Surrogate-model predictions for materials that may not exist

When InLaSe2 in Amm2 (300 K) is calculated with ML-r2SCAN+rVV10, the isotopically pure lattice thermal conductivity is 2.5 W m-1 K-1. We ran ML-HSE06, on the structure from r2SCAN on Ga2O4Pb in Pnma and found that its ε∞ (HSE06) is 4.8. When a-Zr29Mg56Ge15 is calculated with ML-r²SCAN (remark: a learned potential made the glass), the density is 3.7 g/cc. When NiGe(001) [Pnma]/LaCuOS(001) [P4/nmm] is calculated with ML-r2SCAN+rVV10 (remark: this method failed a lab check), the interface separation energy is 1.6 J m-2. We ran ML-r2SCAN+rVV10 with HSE06 band edges on a film of KNiF3(100) [Pm-3m] on RbAlF4(100) [P4/mbm] and found that its valence band offset Ev(KNiF3) − Ev(RbAlF4) is 2.1 eV. When Mg2Pt3O8 in C2/m is calculated with ML-HSE, the high-frequency dielectric constant ε∞ is 5.0. When a film of Te(10-10) [P3_121] on Cu2ZnGeTe4(100) [I-4], lattice match 2 is calculated with ML-r2SCAN+rVV10 with HSE06 band edges, the valence band offset Ev(Te) − Ev(Cu2ZnGeTe4) is 0.2 eV. When the (112) facet of FeO4P in I-4 is calculated with ML-r²SCAN, the E_vac − E_VBM is 8.1 eV.